formula  symmetry  functional  ε_2 at 1 eV excluding the intraband (Drude) term
Zr3In5Ni2Pt12  Pca2_1, #29  ML-r²SCAN  38.0
Sc4SiAs2S  P-6m2, #187  ML-r²SCAN  16.1
Li28Ni3H35Pd8  I4/m, #87  ML-r²SCAN  10.9
La3Al2Ge2  C2/m, #12  ML-r²SCAN  24.3
Sc5B4N3  P-3m1  ML-r²SCAN  12.7
Cu8Au2Ga  Pm-3m  ML-r²SCAN  18.0
Co3ZnSi4  R3, #146  ML-r²SCAN  13.9
Ac2La4Sn2Pd4S3  P-1, #2  ML-r²SCAN+rVV10  17.6
Ti5TaC4  C2/m  ML-r²SCAN  32.0
Mg2Pt4InSi3  P-4m2, #115  ML-r²SCAN  35.4
KZr2CO2  P-3m1, #164  ML-r²SCAN  4.14
LaAl2NiPt3Rh3  Cmmm, #65  ML-r²SCAN  42.2
Ti2PdSi3  P6/mmm, #191  ML-r²SCAN  34.9
CaAg4In8  P4/mbm, #127  ML-r²SCAN  68
Ni9Be3Si4  P4/mmm, #123  ML-r²SCAN  21.7
TiZnGe  P4/nmm  ML-r²SCAN  27.0